These calculated values have been blurred a little, so none is exact.

Based on approximate r²SCAN, the migration energy along [0 0 1] for Sn migration by the interstitial mechanism in Al2O3 (C2/m, θ-phase, charge +4) (remark: r2SCAN's barrier changed by +0.51 eV from the smaller supercell to the larger, so it may not be converged in the cell's size; In r2SCAN a form with the displaced host atom further from the guest, or the host further rearranged, lies up to 0.4 eV below the lowest compact form; The r2SCAN search in 100 sites also met a path whose top is at only about 1.6 eV) is estimated at about 1.9 eV.
The entry for the B–vacancy pair moving on the Al sublattice in wurtzite AlN (No. 186, 3- charge state) records the approximate r²SCAN energy barrier for migration within the (0 0 1) plane as about 1.66 eV.
The approximate r²SCAN result for the migration barrier in all three dimensions of the Mg–vacancy pair moving on the Ta sublattice in rock-salt TaC (No. 225) (remark: The lowest form has the vacancy as far from the guest as the definition allows, so they may repel, and be kept together only by the definition) is about 5.1 eV.
The energy barrier for migration within the (0 0 1) plane obtained with approximate r²SCAN for diffusion of interstitial W in tetragonal SnO (No. 129, 2+ charge state, unpaired electrons: 2) (remark: The search reached its limit of time before it had tried every likely hop, so a lower path is likelier than usual; r2SCAN's barrier changed by +0.36 eV from the smaller supercell to the larger, so it may not be converged in the cell's size; If the spin changes on the way, to 0 unpaired electrons, the barrier in r2SCAN could be as low as 2.15 eV; If the spin changes on the way, to 0 unpaired electrons, the barrier in HSE06 could be as low as 2.08 eV) is 2.39 eV.
For the Mn–vacancy pair moving on the Nb sublattice in bcc Nb (No. 229), the migration barrier in all three dimensions expected from approximate r²SCAN is about 0.47 eV.
The migration energy along [0 1 0] obtained with approximate HSE06 for N migration by the interstitial mechanism in Al2O3 (C2/m, θ-phase, charge -3) is about 1.62 eV.
For the migration barrier in all three dimensions for diffusion of interstitial Ge in diamond-cubic Si (No. 227, neutral charge state), the approximate r²SCAN value is about 0.31 eV.
With the approximate r²SCAN functional, the migration energy along [0 0 1] for diffusion of interstitial Ga in zircon-type HfSiO₄ (No. 141, 1+ charge state) works out to about 0.17 eV.
Q: What is the approximate r²SCAN energy barrier for migration within the (0 0 1) plane for diffusion of interstitial Mg in wurtzite ZnO (No. 186, 2+ charge state)? A: about 0.80 eV.
With approximate r²SCAN, the migration energy along [0 0 1] for diffusion of interstitial La in polar orthorhombic HfO₂ (No. 29, 3+ charge state) (remark: In r2SCAN a form with the displaced host atom further from the guest, or the host further rearranged, lies up to 0.3 eV below the lowest compact form; The r2SCAN search in 96 sites also met a path whose top is at only about 2.9 eV) is about 2.91 eV.
Applied to diffusion of interstitial Ta in bulk 2H-WS₂ (No. 194, neutral charge state, unpaired electrons: 5) (remark: If the spin changes on the way, to 1 unpaired electrons, the barrier in r2SCAN could be as low as 1.19 eV; If the spin changes on the way, to 1 unpaired electrons, the barrier in HSE06 could be as low as 1.63 eV; If the spin changes on the way, to 3 unpaired electrons, the barrier in r2SCAN could be as low as 1.25 eV; If the spin changes on the way, to 3 unpaired electrons, the barrier in HSE06 could be as low as 1.65 eV), approximate HSE06 gives the energy barrier for migration within the (0 0 1) plane as about 2.02 eV.
The approximate r²SCAN data give the migration barrier in all three dimensions for diffusion of interstitial Zn in bixbyite Sc₂O₃ (No. 206, neutral charge state) as 0.99 eV.
The migration barrier in all three dimensions that approximate r²SCAN assigns to He migration by the interstitial mechanism in CaF2 (Fm-3m, fluorite-type, charge 0) is 1.56 eV.
As for As migration by the interstitial mechanism in Si (Fd-3m, diamond-cubic, charge +1) (remark: In r2SCAN a form with the displaced host atom further from the guest, or the host further rearranged, lies up to 0.1 eV below the lowest compact form), the migration barrier in all three dimensions with approximate r²SCAN comes out at 0.05 eV.
The migration barrier in all three dimensions that approximate r²SCAN assigns to Co migration by the interstitial mechanism in Cu2O (Pn-3m, cuprite, charge +1, unpaired electrons: 2) (remark: The search reached its limit of time before it had tried every likely hop, so a lower path is likelier than usual) is about 0.47 eV.
